{"compound": "amorphous P22Te68Se10", "method": "ML-r2SCAN+rVV10", "remark": "a learned potential made the glass", "density [g/cm³]": 5.12}
{"compound": "Sn3Se4", "space_group": "R-3", "method": "ML-GGA-PBEsol", "shear modulus [GPa]": 11.9}
{"compound": "tetragonal HoMo2As2C", "space_group": "P4/mmm", "method": "ML-GGA-PBEsol", "phonon-limited resistivity at 300 K [μΩ cm]": 59}
{"compound": "SrHf0.25Ti0.75O3/BaTiO3 on Sr0.5Pb0.5TiO3(001)", "method": "an ML model of a dielectric-dependent hybrid + SOC", "remark": "this method failed a lab check", "hole barrier from the first layer into the second [eV]": -0.35}
{"compound": "trirutile MgTa2O6", "system": "C_O, in the growth that favours it most", "method": "ML-r2SCAN with HSE06 band edges", "remark": "further charges may be stable", "formation energy with Fermi level in mid gap [eV]": 2.94}
{"compound": "CsMo6O7", "space_group": "R-3", "system": "(11-20) surface", "method": "ML-r²SCAN", "work function [eV]": 3.55}
{"compound": "amorphous Ag58S42 (at.%)", "method": "ML-r2SCAN+rVV10", "remark": "a learned potential made the glass", "Young's modulus [GPa]": 39.6}
{"compound": "cubic Ge3TiNi2", "space_group": "Fd-3m", "system": "Ge–Ti exchange defect, charge: 0", "method": "ML-r²SCAN", "energy to exchange two nearby atoms [eV]": 1.84}